niobium arsenide (001) [I4₁md]/potassium trisulfide (100) [Cmc2₁]
functional: ML-r²SCAN+rVV10 with HSE06 band edges
remark: this method failed a lab check
p-type barrier height: 0.96 eV

PtSb (P63/mmc)
functional: ML-r2SCAN
color coordinate L*: 84.9